Estimates for ideal, clean interfaces

## calcium ferrite-type SrIn2O4(001) deposited on SiO2(100) [P4_12_12]
ML-predicted r2SCAN+rVV10 results
interfacial work of separation: 2.4 J/m²

## orthorhombic Cu2SnTe3(010) deposited on cubic Ti2C(110)
ML-predicted r2SCAN+rVV10 results
interfacial work of separation: 3.2 J/m²